Surrogate-model predictions for materials that may not exist (not calculations)

Calculations on CaPdGa3 in Cmcm with ML-r2SCAN meta-GGA yield a K0 of 80 GPa.
Calculations on Hf4Ru7As6 in Im-3m with ML-r2SCAN meta-GGA yield a K0 of 210 GPa.
With ML-r2SCAN meta-GGA, we obtain for a (10-13) slab of hexagonal magnesium tantalum nitride (Mg3Ta2N4) in No. 194 a surface formation energy of 2.2 J m-2.
Calculations on monoclinic lanthanum disilicate in No. 4 with ML-r2SCAN meta-GGA (remark: without LO-TO splitting) yield a highest-frequency Γ mode without LO–TO splitting of 1032 cm^-1.
With ML-r2SCAN+rVV10, we obtain for amorphous Si74Al26 oxynitride with 82% N (remark: a learned potential made the glass) a Young's modulus of 227 GPa.
Calculations on Nb3Ta on amorphous ZrO2 with 2 O/nm² between them with ML-r2SCAN meta-GGA (remark: a learned potential made the glass) yield an unrelaxed work of separation of 3.6 J m-2.
With ML-r2SCAN+U, we obtain for triclinic Mg7GeY15O31(OH) in No. 1 a heat of formation of -3.5 eV atom⁻¹.
Calculations on orthorhombic V-Pd-Zn compound V3Pd3Zn2(013) in No. 71 with ML-r2SCAN meta-GGA yield an electron work function of 4.2 eV.
Calculations on hexagonal sodium zinc sulfide (Na6ZnS4) in No. 186 with ML-evGW0 yield a predicted band gap of 4.5 eV.
With ML-r2SCAN meta-GGA, we obtain for Mn2VCr3Te10 in P-31c a predicted band gap of 0.0 eV.
Calculations on Zr5V15Ge16 in P-31m with ML-r2SCAN meta-GGA (remark: without LO-TO splitting) yield a highest-frequency Γ mode without LO–TO splitting of 358 cm^-1.
Calculations on mercury in rhodium at 750 K with ML-r2SCAN meta-GGA yield a ΔG_seg (bulk → GB) of -0.7 eV.